Rough figures, taken from calculations and perturbed at random

Q: What does approximate HSE06 give for B on Si's site next to interstitial H in sinoite (Si2N2O)?
A: The transition level above valence band (+1/0) is -0.16 eV.

Q: What does approximate HSE06 give for Te at a site normally held by As immediately neighbouring a single As vacancy in zinc-blende AlAs (space group F-43m) (remark: Te_As–v_As can rearrange into a lower defect)?
A: The +2/0 charge-state transition energy above the VBM is 0.96 eV.

Q: What does approximate HSE06 give for C in place of one O atom next to a Si_Hf substitution in HfZrO4 (space group Pc) (an ordered alloy)?
A: The transition level for +1/-2 relative to the VBM is 3.93 eV.

Task: estimate the approximate HSE06 result for the nearest-neighbour configuration of the P-on-Si substitution and an empty Si lattice site in beta-Si3N4 (space group P63/m) (remark: the host may rearrange around P_Si–v_Si(+1); the host may rearrange around P_Si–v_Si(0); P_Si–v_Si can rearrange into a lower defect).
Answer: +1/0 ionization level above the VBM 0.69 eV

Q: What does approximate HSE06 give for the N_P-V_P complex in zinc-blende GaP (remark: N_P–v_P can rearrange into a lower defect)?
A: The thermodynamic charge transition level (+3/+1) from the valence band is 0.15 eV.

Task: estimate the approximate HSE06 result for the first-neighbour pair formed by one S atom in place of a host O atom and a single Fe atom replacing Ga in β-Ga2O3.
Answer: +2/0 level, VBM-referenced 1.54 eV

Q: What does approximate HSE06 give for a nearest-neighbor pair of N in place of one O atom and Mg at an Al site in α-Al2O3 (remark: Mg_Al–N_O(+4) can rearrange into a lower defect; Mg_Al–N_O(+4) may not be converged)?
A: The thermodynamic charge transition level (+4/+3) from the valence band is 0.21 eV.

Task: estimate the approximate HSE06 result for the As-on-Si substitution in the first coordination shell of one C atom in place of a host Si atom in 4H-SiC (remark: at or just beyond a band edge in HSE06).
Answer: +1/-1 level relative to the VBM 3.46 eV

Task: estimate the approximate HSE06 result for the Si_Y-Si_Y pair in bixbyite Y2O3 (remark: the host may rearrange around Si_Y–Si_Y(0)).
Answer: transition level above valence band (+2/0) 4.6 eV

Task: estimate the approximate HSE06 result for a complex of C substituting for S and the C-on-S substitution at nearest-neighbour separation in 2H-MoS2 (space group P63/mmc).
Answer: transition level for 0/-1 relative to the VBM 0.25 eV

Q: What does approximate HSE06 give for an Al_Si substitution paired with a selenium atom occupying a silicon site in silicon?
A: The +1/0 level relative to the VBM is 1.14 eV.

Task: estimate the approximate HSE06 result for substitutional Li on the Al sublattice in 2H-AlN.
Answer: transition level for 0/-1 relative to the VBM 1.26 eV

Task: estimate the approximate HSE06 result for the V_As-H_i complex in cubic BAs (space group F-43m) (remark: v_As–H_i(0) can rearrange into a lower defect; v_As–H_i can rearrange into a lower defect).
Answer: energy of the +1/0 transition above the valence band top 0.95 eV

Q: What does approximate HSE06 give for boron on the carbon site paired with substitutional silicon on the carbon sublattice in diamond?
A: The thermodynamic 0/-1 level above the valence band is 1.46 eV.

Task: estimate the approximate HSE06 result for a complex of one Sn atom in place of a host Hf atom and Y substituting for Hf at nearest-neighbour separation in monoclinic HfO2 (space group P21/c).
Answer: transition level above valence band (0/-1) 0.66 eV

Q: What does approximate HSE06 give for the N-on-O substitution with the Nb-on-Zr substitution as its nearest neighbour in monoclinic ZrO2 (space group P21/c) (remark: N_O–Nb_Zr(+6) may not be converged; N_O–Nb_Zr(+5) may not be converged)?
A: The +6/+5 charge-state transition energy above the VBM is 0.68 eV.

Task: estimate the approximate HSE06 result for a complex of the Zn_Ga substitutional defect and Cd occupying one Ga site at nearest-neighbour separation in wurtzite GaN (space group P63mc).
Answer: 0/-1 thermodynamic level (from VBM) 0.2 eV

Q: What does approximate HSE06 give for a nearest-neighbor pair of a missing arsenic atom and substitutional oxygen on the arsenic sublattice in ZB GaAs (remark: the host may rearrange around O_As–v_As(+2); the host may rearrange around O_As–v_As(0); O_As–v_As can rearrange into a lower defect)?
A: The position of the +2/0 level above the VBM is 0.6 eV.

Task: estimate the approximate HSE06 result for a nearest-neighbor pair of a vacancy on the W site and N substituting for S in 2H-WS2 (space group P63/mmc).
Answer: transition level above valence band (-1/-2) 1.08 eV

Q: What does approximate HSE06 give for a vacancy on the Ge site in diamond-cubic Ge (space group Fd-3m)?
A: The -3/-4 ionization level above the VBM is 0.51 eV.

Q: What does approximate HSE06 give for the nearest-neighbour pair of a vacant O site and a vacancy on the Ge sublattice in quartz-type GeO2 (remark: the host may rearrange around v_Ge–v_O(-4); v_Ge–v_O(-4) may not be converged; v_Ge–v_O can rearrange into a lower defect)?
A: The -2/-4 level, VBM-referenced is 5.7 eV.

Q: What does approximate HSE06 give for B on Mg's site in rock-salt MgO?
A: The ε(+1/0) − E_V is 6.25 eV.

Task: estimate the approximate HSE06 result for Mg occupying one Sc site next to N occupying one O site in cubic Sc2O3 (space group Ia-3).
Answer: E(+1/0) − E_VBM 1.98 eV

Q: What does approximate HSE06 give for a complex of aluminum substituting for indium and magnesium on the indium site in bixbyite In2O3 (space group Ia-3)?
A: The transition level above valence band (0/-1) is 0.46 eV.

Task: estimate the approximate HSE06 result for F in place of one O atom paired with substitutional N on the O sublattice in HfSiO4 (space group I41/amd) (remark: F_O–N_O(+5) may not be converged; the host may rearrange around F_O–N_O(+5)).
Answer: transition level above valence band (+5/+3) 0.6 eV

Q: What does approximate HSE06 give for a complex of a missing antimony atom and a hydrogen interstitial in zinc-blende GaSb (remark: v_Sb–H_i can rearrange into a lower defect)?
A: The E(+2/0) − E_VBM is -0.16 eV.

Task: estimate the approximate HSE06 result for the V_O-V_O complex in hexagonal La2O3 (space group P-3m1).
Answer: thermodynamic charge transition level (+3/+2) from the valence band 3.87 eV

Task: estimate the approximate HSE06 result for a complex of a Zr atom occupying a Si site and a Na atom at an interstitial site in α-quartz SiO2 (remark: the host may rearrange around Zr_Si–Na_i(-1)).
Answer: transition level above valence band (+1/-1) 6.51 eV

Q: What does approximate HSE06 give for a vacant Ga site adjacent to a single Li atom replacing Zn in crystalline InGaZnO4, with Ga and Zn ordered in rows (remark: Li_Zn–v_Ga(0) can rearrange into a lower defect; the host may rearrange around Li_Zn–v_Ga(-1); Li_Zn–v_Ga can rearrange into a lower defect)?
A: The energy of the 0/-1 transition above the valence band top is 1.66 eV.

Q: What does approximate HSE06 give for a vacant Sn site adjacent to one Nb atom in place of a host Sn atom in rutile SnO2 (space group P42/mnm) (remark: the host may rearrange around Nb_Sn–v_Sn(0); Nb_Sn–v_Sn can rearrange into a lower defect)?
A: The ε(0/-2) referenced to the valence band edge is 1.78 eV.

Task: estimate the approximate HSE06 result for the C_N-C_N pair in c-BN.
Answer: transition level above valence band (0/-1) 0.96 eV

Task: estimate the approximate HSE06 result for a vacancy left by a missing S atom directly beside Cl occupying one S site in sphalerite (ZnS) (remark: the host may rearrange around Cl_S–v_S(0); the host may rearrange around Cl_S–v_S(-1)).
Answer: transition level above valence band (0/-1) 2.91 eV